# Neural-network predictions (not calculations)

crystal; functional; density [g/cm³]
glassy Si–Sb–Se (15 at.% Si, 21 at.% Sb and 64 at.% Se); an ML model of a learned potential; 4.2